Learned estimates of DFT results for known or invented materials.

With ML-r2SCAN+U, we obtain for orthorhombic perovskite silver niobium oxide in Pbcm an orientation-averaged linear expansion coefficient α(300 K) of 9.4 ppm/°C. With ML-r²SCAN, we obtain for K2Ho2MgSnPoS6 in I-4 an orientation-averaged linear expansion coefficient α(300 K) of 15.7 ppm/°C. With ML-r2SCAN, quasi-harmonic to first order, we obtain for SrMg2Ni9 in Imma a r2SCAN-calculated average linear thermal expansivity at T = 300 K of 12.5 ppm/°C. With ML-r2SCAN, quasi-harmonic to first order, we obtain for YMnInSe3 in P2_1/m a r2SCAN-calculated average linear thermal expansivity at T = 300 K of 16.6 ppm/°C. With ML-r2SCAN+rVV10, we obtain for Fe8RhS8 in Fm-3m an orientation-averaged linear expansion coefficient α(300 K) of 11.0 ppm/°C. Calculations on Ba3RaHf12Ge4O36 in P-1 with ML-r2SCAN, quasi-harmonic to first order yield a r2SCAN-calculated average linear thermal expansivity at T = 300 K of 6.5 ppm/°C. Calculations on HfRhCo in Pnma with ML-r2SCAN, quasi-harmonic to first order yield a r2SCAN-calculated average linear thermal expansivity at T = 300 K of 9.1 ppm/°C. With ML-r²SCAN, we obtain for Ba4Ni3O10 in Cmce an orientation-averaged linear expansion coefficient α(300 K) of 12.0 ppm/°C.